# Values estimated by a neural network for known or invented materials

ML-RPBE run on ScInSe3 [R-3], (11-23) surface finished: H adsorption energy (RPBE) = 0.52 eV
ML-HSE06 + spin-orbit coupling run on Ge/In0.125Ga0.875As0.25P0.75 on Si(110) (remark: this method failed a lab check) finished: valence band offset of Ge with respect to In0.125Ga0.875As0.25P0.75 = 1.01 eV
ML-DFT (r2SCAN) run on Ga2SnTe [P-4m2], (112) surface finished: ionisation energy = 4.63 eV
ML-DFT (r2SCAN) run on Ca2InUS5 [P1] finished: predicted band gap Eg = 0.52 eV